## Tl3Pb2NpSe6 (C2/m)
ML-r²SCAN+rVV10 results
bulk elastic modulus: 38.2 GPa